compound, space group, system, functional, migration barrier [eV]
ordered Cd₀.₂₅Hg₀.₇₅Se, P-43m, "interstitial mercury (Hgᵢ) diffusion, ion charge: 2, path: the easiest", ML-r2SCAN on a learned potential's paths, 0.43
BaNiZn, P-6m2, "barium vacancy hopping, path: the easiest", ML-r2SCAN+rVV10 on a learned potential's paths, 0.66
IrTm₂, Pnma, "interstitial thulium (Tmᵢ) diffusion, path: the easiest", ML-r2SCAN on a learned potential's paths, 0.47
tripotassium orthovanadate, P2₁3, "interstitial potassium (Kᵢ) diffusion, ion charge: 3, path: the easiest", ML-HSE06 on a learned potential's paths, 0.13
FeGe₂Mn, P4/mmm, "germanium vacancy hopping, path: the easiest", ML-r2SCAN on a learned potential's paths, 0.50
O₂₄P₆SbTa₃, R3, "interstitial antimony (Sbᵢ) diffusion, ion charge: 2, path: the easiest", ML-r2SCAN on a learned potential's paths, 1.02
Ca₂O₁₆Zr₇, P-62m, "oxygen vacancy hopping, ion charge: -2, path: the easiest", ML-r2SCAN on a learned potential's paths, 0.64
Ga2SbP, P-4m2, "Ga migration by the interstitial mechanism, path: the easiest", ML-r2SCAN+rVV10 on a learned potential's paths, 0.53
B₃GeKSe₇Sn, Imma, "tin vacancy hopping, ion charge: 2, path: the easiest", ML-HSE06 on a learned potential's paths, 1.22
AlO₅SbSr₂, Pca2₁, "interstitial aluminum (Alᵢ) diffusion, ion charge: 2, path: the easiest", ML-HSE06 on a learned potential's paths, 1.17
BeCu₁₅, Im-3m, "interstitial copper (Cuᵢ) diffusion, path: the easiest", ML-r2SCAN on a learned potential's paths, 0.07
Al₃Ga₅Zr, P6₃/mcm, "interstitial gallium (Gaᵢ) diffusion, path: the easiest", ML-r2SCAN on a learned potential's paths, 0.20